Machine-learning estimates, not calculations

Ta₃Al₂C(100)/Zr₅Te₆(112̄0) interface by estimated r²SCAN+rVV10 => work of separation 3.44 J/m2
ferroelectric orthorhombic ZrO₂(100)/Ar(100) interface by estimated r²SCAN+rVV10 => work of separation 0.22 J/m2
Fd-3m SrPd2(110) on C2/m Pt3Si(10-1) by estimated r²SCAN+rVV10 => work of separation 3.28 J/m2
LaRu₂(111)/TlF(001) interface by estimated r²SCAN+rVV10 (remark: this method failed a lab check: work of separation) => work of separation 1.71 J/m2
Zr(0001)/V-terminated V₃Si(001) (A15 type) stack by estimated r²SCAN+rVV10 (remark: this method has passed no lab check, and failed one on pairs that react) => work of separation 3.96 J/m2
NiAl(110)/Ti₉Se₂(100) interface by estimated r²SCAN+rVV10 => work of separation 3.5 J/m2
Fe₃Al(111)/Pd(111) interface by estimated r²SCAN+rVV10 => work of separation 4.07 J/m2
Sr₃As₄(110)/Zn₂SnO₄(001) [spinel (100)] interface by estimated r²SCAN+rVV10 => work of separation 1.31 J/m2
V₃Sb(110)/trigonal GeO₂(101̄1) interface by estimated r²SCAN+rVV10 (remark: this method failed a lab check: work of separation) => work of separation 3.63 J/m2
Fm-3m NdSe(100) on Fddd TiSi2(010) by estimated r²SCAN+rVV10 => work of separation 1.58 J/m2
cubic NbN(100)/PdCoO₂(011̄5) interface by estimated r²SCAN+rVV10 => work of separation 2.58 J/m2
Zr(0001) on Ti5Si3(10−10) (Mn5Si3 structure) by estimated r²SCAN+rVV10 (remark: this method has passed no lab check, and failed one on pairs that react) => work of separation 3.82 J/m2
Ru₇B₃(0001)/CdF₂(111) interface by estimated r²SCAN+rVV10 (remark: this method failed a lab check: work of separation) => work of separation 1.36 J/m2
P213 CoSi(100) on P63/mmc LaSeF(10-12) by estimated r²SCAN+rVV10 (remark: this method failed a lab check: work of separation) => work of separation 1.12 J/m2
Pm-3m Ti3AlN(110) on Pm-3m CsAu(100) by estimated r²SCAN+rVV10 (remark: this method failed a lab check: work of separation) => work of separation 1.65 J/m2
Hf₃AlN(001)/Sb₂Te(0001) interface by estimated r²SCAN+rVV10 => work of separation 1.87 J/m2
HoTl(111)/ScSi(010) interface by estimated r²SCAN+rVV10 => work of separation 1.87 J/m2
LuPd(100)/Ba₃SiO₅(001) interface by estimated r²SCAN+rVV10 (remark: this method failed a lab check: work of separation) => work of separation 1.28 J/m2
K₃Sb(0001)/Ga₄GeO₈(201̄) interface by estimated r²SCAN+rVV10 => work of separation 0.78 J/m2
HoTl(110)/NbO(110) interface by estimated r²SCAN+rVV10 => work of separation 2.36 J/m2
I4/mmm Gd2BiO2(001) on Fd-3m LaRh2(100) by estimated r²SCAN+rVV10 => work of separation 2.83 J/m2
Ce(001)/V₂C(110) (ζ-Fe2N type) stack by estimated r²SCAN+rVV10 (remark: this method has passed no lab check, and failed one on pairs that react) => work of separation 3.37 J/m2
ScB₁₂(110)/LuMg(110) interface by estimated r²SCAN+rVV10 => work of separation 4.47 J/m2
Cmcm TiSi2(001) on P63/mcm Zr5Al3C(10-10) by estimated r²SCAN+rVV10 => work of separation 2.95 J/m2